Estimated by a model fitted to DFT

1. K (110)/Li2O (110): surrogate r2SCAN+rVV10 (remark: this method failed a lab check: a work of adhesion's change between two substrates) ideal work of separation (W_sep) 0.37 J m-2